Estimated by a model fitted to DFT

compound & method & remark & work of separation [J/m²] \\
\hline
Cu3Au(111) on C-ended Ti3AlC(001) (antiperovskite structure) & ML-estimated r²SCAN+rVV10 & this method has passed no lab check, and failed one on pairs that react & 2.81 \\
Ti(10-10) (P63/mmc)/ZrRu(100) (Pm-3m) & ML-estimated r²SCAN+rVV10 & - & 5.62 \\
MoTe2(001) (P21/m)/SrSn(001) (Cmcm) & ML-estimated r²SCAN+rVV10 & - & 0.63 \\
BaTiO3(100) (Amm2)/AuBr(001) (P42/ncm) & ML-estimated r²SCAN+rVV10 & - & 0.45 \\
P63/mmc Tc(0001) on P63mc ZnS(0001)A [4H polytype] & ML-estimated r²SCAN+rVV10 & this method failed a lab check: work of separation & 1.96 \\
Fd-3m Lu2Sn2O7(110) on F-43m ZnSe(110) & ML-estimated r²SCAN+rVV10 & - & 0.61 \\
C2/c Ta2O5(100) on Pnnm FeP2(010) & ML-estimated r²SCAN+rVV10 & - & 1.4 \\
LuS(100) (Fm-3m)/Ti3AlC2(0001) (P63/mmc) & ML-estimated r²SCAN+rVV10 & - & 2.43 \\
Pm-3n Nb3Ge(100) on I4/mmm TiAl3(001) & ML-estimated r²SCAN+rVV10 & - & 3.41 \\
LaRh2(111) (Fd-3m)/TiH2(101) (I4/mmm) & ML-estimated r²SCAN+rVV10 & - & 2.1 \\
I4/mcm Hf2Ge(101) on I4/mmm Ba2ZnN2(110) & ML-estimated r²SCAN+rVV10 & this method failed a lab check: work of separation & 1.97 \\
Al(111)/Zr-ended CaZrO3(010) & ML-estimated r²SCAN+rVV10 & this method failed a lab check: a work of adhesion's change between two substrates & 1.3 \\
ZrO2(001) (P42/nmc)/CaZn2As2(0001) (P-3m1) & ML-estimated r²SCAN+rVV10 & - & 0.85 \\
P-3m1 Ag2F(10-10) on P4mm BaTiO3(100) & ML-estimated r²SCAN+rVV10 & this method failed a lab check: work of separation & 1.39 \\
Y2Si2O7(110) (C2/m)/MgS(100) (Fm-3m) & ML-estimated r²SCAN+rVV10 & - & 0.8 \\
Pm-3m MgAg(110) on R-3m CaCN2(01-12) & ML-estimated r²SCAN+rVV10 & this method failed a lab check: work of separation & 0.67 \\
Ag(111) (Fm-3m)/CaMgC2O6(10-14) (R-3) & ML-estimated r²SCAN+rVV10 & this method failed a lab check: work of separation & 0.47 \\
Zr(0001) on ZrO2(001) (baddeleyite structure) & ML-estimated r²SCAN+rVV10 & this method failed a lab check: a work of adhesion's change between two substrates & 2.73 \\
MgB2(10-11) (P6/mmm)/SrS(100) (Fm-3m) & ML-estimated r²SCAN+rVV10 & this method failed a lab check: work of separation & 0.68 \\
P-6m2 NbN(10-10) on Fm-3m BaSe(100) & ML-estimated r²SCAN+rVV10 & this method failed a lab check: work of separation & 0.73 \\
R-3m Ba2NF(10-14) on F-43m BeTe(100) & ML-estimated r²SCAN+rVV10 & - & 1.67 \\
NiAs(10-10) (P63/mmc)/Nb3B4(101) (Immm) & ML-estimated r²SCAN+rVV10 & - & 2.83 \\
Bi2Al4O9(010) (Pbam)/LaTaO4(001) (P21/c) & ML-estimated r²SCAN+rVV10 & - & 0.96 \\
InTe(100) (Fm-3m)/ZnGa2Te4(001) (I-4) & ML-estimated r²SCAN+rVV10 & this method failed a lab check: work of separation & 0.68 \\
LaCd(100) (Pm-3m)/CuAu(001) (P4/mmm) & ML-estimated r²SCAN+rVV10 & - & 3.06 \\
ThNi2(10-10) (P6/mmm)/Zr3Te(101) (I-4) & ML-estimated r²SCAN+rVV10 & - & 3.65 \\
WSi2(101) (I4/mmm)/ErMg(110) (Pm-3m) & ML-estimated r²SCAN+rVV10 & - & 3.22 \\
AlTi4N3(0001) (P63/mmc)/Ti3Al(0001) (P63/mmc) & ML-estimated r²SCAN+rVV10 & - & 5.08 \\
Cmc21 SrBi2Ta2O9(100) on Fd-3m Si(110) & ML-estimated r²SCAN+rVV10 & - & 2.29 \\
Pt(111) (Fm-3m)/Ba2TiO4(001) (P21/c) & ML-estimated r²SCAN+rVV10 & this method failed a lab check: work of separation & 0.96 \\
Pm-3n V3Si(100) on I4/mcm V5Si3(100) & ML-estimated r²SCAN+rVV10 & - & 5.04 \\
Fm-3m Ni(110) on Aea2 Si2CN4(100) & ML-estimated r²SCAN+rVV10 & this method failed a lab check: work of separation & 1.97 \\